Machine-learning estimates, not calculations

Task: estimate the ML-estimated r2SCAN+rVV10 result for antiperovskite K3AuO(110) covered by rhombohedral GaF3(01-12).
Answer: work of separation 0.76 J/m²

Q: What does ML-estimated r2SCAN+rVV10 give for cubic AlAs(100) covered by cubic YPd3(100) (remark: this method failed a lab check: work of separation)?
A: The work of separation is 2.96 J/m².

Task: estimate the ML-estimated r2SCAN+rVV10 result for scheelite-type HfGeO4(001) covered by TiSi2(010) (Cmcm) (remark: this method failed a lab check: work of separation).
Answer: work of separation 2.3 J/m²

Task: estimate the ML-estimated r2SCAN+rVV10 result for trigonal ZrS2(0001) covered by post-perovskite CaPtO3(011).
Answer: work of separation 0.7 J/m²

Q: What does ML-estimated r2SCAN+rVV10 give for the SiO2(110) (rutile type)/Ir(001) interface (remark: this method failed a lab check: a work of adhesion's change between two substrates)?
A: The work of separation is 0.92 J/m².

Task: estimate the ML-estimated r2SCAN+rVV10 result for orthorhombic ThS2(100) covered by tetragonal Ba3TiS5(001).
Answer: work of separation 1.05 J/m²

Task: estimate the ML-estimated r2SCAN+rVV10 result for cubic Ir3Ge7(100) covered by hexagonal Co(0001).
Answer: work of separation 3.11 J/m²

Q: What does ML-estimated r2SCAN+rVV10 give for tetragonal SnO(001) covered by D022 NbGa3(101) (remark: this method failed a lab check: work of separation)?
A: The work of separation is 0.97 J/m².

Task: estimate the ML-estimated r2SCAN+rVV10 result for Fd-3m LaRh2(110) on Fd-3m LiGa(111).
Answer: work of separation 2.27 J/m²

Task: estimate the ML-estimated r2SCAN+rVV10 result for rhombohedral ScAlCO(01-12) covered by orthorhombic NiSi(011) (remark: this method failed a lab check: work of separation).
Answer: work of separation 1.73 J/m²

Q: What does ML-estimated r2SCAN+rVV10 give for Im-3m Nb(110) on C2/m In2Si2O7(010) (remark: this method failed a lab check: work of separation)?
A: The work of separation is 2.76 J/m².

Q: What does ML-estimated r2SCAN+rVV10 give for orthorhombic Pb2OClF(010) covered by cubic BaZrO3(100)?
A: The work of separation is 0.48 J/m².

Task: estimate the ML-estimated r2SCAN+rVV10 result for the MnP-type NiSi(111)/Pd(001) interface (remark: this method has passed no lab check, and failed one on pairs that react).
Answer: work of separation 4.1 J/m²

Task: estimate the ML-estimated r2SCAN+rVV10 result for rock-salt KF(100) covered by tetragonal WSi2(110) (remark: this method failed a lab check: work of separation).
Answer: work of separation 0.51 J/m²

Q: What does ML-estimated r2SCAN+rVV10 give for C15 YRh2(110) covered by cubic ZrMo2(110)?
A: The work of separation is 5.42 J/m².

Task: estimate the ML-estimated r2SCAN+rVV10 result for R32 Ni3S2(10-11) on Ccce AuSn4(010).
Answer: work of separation 0.9 J/m²

Q: What does ML-estimated r2SCAN+rVV10 give for tetragonal ZnGa2Se4(100) covered by B2 TbMg(110) (remark: this method failed a lab check: work of separation)?
A: The work of separation is 1.74 J/m².

Task: estimate the ML-estimated r2SCAN+rVV10 result for Pm-3m Ni3Si(111) on I4/mmm In(101).
Answer: work of separation 2.33 J/m²

Q: What does ML-estimated r2SCAN+rVV10 give for pyrite-type PdSb2(100) covered by hexagonal Nb3S4(10-10)?
A: The work of separation is 1.32 J/m².

Q: What does ML-estimated r2SCAN+rVV10 give for γ′-Cu3Al(001) covered by cubic ScPd3(111)?
A: The work of separation is 3.36 J/m².

Q: What does ML-estimated r2SCAN+rVV10 give for Fm-3m RbCl(100) on P63/m LaBr3(11-20)?
A: The work of separation is 0.2 J/m².

Task: estimate the ML-estimated r2SCAN+rVV10 result for orthorhombic HfTe5(021) covered by orthorhombic Y3Ge4(001).
Answer: work of separation 1.15 J/m²

Task: estimate the ML-estimated r2SCAN+rVV10 result for hexagonal Ti2AlC(0001) covered by cubic YZn(111).
Answer: work of separation 3.18 J/m²

Q: What does ML-estimated r2SCAN+rVV10 give for trigonal TiSe2(0001) covered by fcc Ni(100)?
A: The work of separation is 1.79 J/m².